Surrogate-model predictions

Task: estimate the surrogate r2SCAN+rVV10 result for cubic Fe4N(100) deposited on scheelite CaWO4(001) (remark: this method failed a lab check: work of separation).
Answer: interface separation energy 1.52 J m-2

Task: estimate the surrogate r2SCAN+rVV10 result for Cmcm ScGe(111) on Pm-3m HoHg(111).
Answer: interface separation energy 2.01 J m-2